Please note that all values here are machine-learned estimates of the indicated method's results, not actual calculations or measurements. Some random noise has been added.

Our ML-r²SCAN+rVV10 estimate of the relaxed work of adhesion for the Cr(110)/CrB-type YSi(111) stack with chlorine at a coverage of 1/4 ML between the layers (remark: this method has passed no lab check, and failed one on pairs that react) is 1.33 J m⁻².
The work of separation (relaxed, with the impurity staying on whichever surface gives the lower energy) that ML-r²SCAN+rVV10 assigns to the interface between Cd(0001) and HfO2(110) (polar orthorhombic hafnia type) containing 6.2e14 atoms/cm² of fluorine (remark: this method failed a lab check: a work of adhesion's change between two substrates) is 2.05 J m⁻².
Note that the ML-r2SCAN film-substrate work of separation (including relaxation, with the impurity remaining on the surface where it is more stable) for Rh(111) deposited over 8.6 atoms of carbon per square nanometre on rhombohedral perovskite-type LaAlO3(10-10) (remark: not checked against measurements) is 0.4 J m⁻².
For Re(0001) on rock salt-type MgO(110) with carbon impurities at 1.0e15 cm⁻² trapped beneath the film (remark: this method failed a lab check: a work of adhesion's change between two substrates), the relaxed work of separation at the ML-r²SCAN+rVV10 level of theory is about 2.35 J m⁻².
ML-r²SCAN+rVV10 predicts the work of separation (relaxed, with the impurity staying on whichever surface gives the lower energy) for the Sn(100)/FeSi-type CoSi(110) stack with fluorine impurities at 4.9e14 cm⁻² between the layers (remark: this method has passed no lab check, and failed one on pairs that react) to be about 0.88 J m⁻².
The short answer is that the ML-r2SCAN work of separation (relaxed, with the impurity staying on whichever surface gives the lower energy) for the Ce(001)/anti-CdI2-type Ta2C(01-12) stack with 1.3e15 fluorine atoms per square centimetre between the layers (remark: not checked against measurements) is about 1.4 J m⁻².
Density functional theory with ML-r2SCAN puts the relaxed separation work for an overlayer of Ru(0001) on anti-CdI2-type Ta2C(01-12) with 1.2e15 hydrogen atoms per square centimetre at the buried interface (remark: not checked against measurements) at 2.2 J m⁻².
Using ML-r2SCAN, we find that the relaxed separation work (lower of the values for leaving the impurity on the film or on the substrate) for a film of Co(0001) on X1 oxyorthosilicate-type La2SiO5(100) with 1/4 ML of hydrogen at the interface (remark: not checked against measurements) is about 0.78 J m⁻².
At the ML-r2SCAN level, the work of separation (relaxed, with the impurity staying on whichever surface gives the lower energy) for Sb(0001) in contact with wurtzite-type GaN(11-20) across an interface containing 7.9e14 atoms/cm² of carbon (remark: not checked against measurements) is 0.1 J m⁻².
For a system consisting of the Al(001)/rhenium diboride-type ReB2(10-10) boundary decorated with 9.3 atoms/nm² of oxygen (remark: this method has passed no lab check, and failed one on pairs that react), the ML-r²SCAN+rVV10 film-substrate work of separation (including relaxation, with the impurity remaining on the surface where it is more stable) is about 2.3 J m⁻².
The ML-r²SCAN+rVV10 data give the relaxed adhesion energy (work per area to split the interface, minimized over which surface keeps the impurity) for SiO2(0001) (quartz type) covered first with 3.2e14 fluorine atoms per square centimetre and then with Co(0001) (remark: this method failed a lab check: a work of adhesion's change between two substrates) as about 0.1 J m⁻².
Q: What is the ML-r²SCAN+rVV10 work of adhesion (energy per area to part the interface into relaxed surfaces, leaving the impurity where the energy is lower) for Ru-terminated caesium chloride-type RuSi(111) covered first with a sheet density of 1.0e15 phosphorus atoms per cm² and then with Mo(110) (remark: this method has passed no lab check, and failed one on pairs that react)? A: 3.16 J m⁻².
For an interface holding 1.4e15 zirconium atoms per square centimetre between TiN(001) and BaO-terminated cubic perovskite-type BaTiO3(001) (remark: this method failed a lab check: a work of adhesion's change between two substrates), the ML-r²SCAN+rVV10 impurity-modified work of separation is 1.2 J m⁻².
For reference, the ML-r²SCAN+rVV10 work of separation (relaxed separated slabs minus the joined interface, per unit area, with the impurity on its preferred side) for Ti-terminated 211 MAX-type Ti2SC(0001) covered first with chlorine at 2/3 monolayer coverage and then with Ag(111) (remark: this method has passed no lab check, and failed one on pairs that react) is 0.3 J m⁻².
Evaluating the relaxed separation energy per unit area for Cu3Au(111) on rutile-type IrO2(110) with sulfur at an areal density of 4.2 nm^-2 trapped beneath the film (remark: not checked against measurements) with ML-r2SCAN gives 1.2 J m⁻².
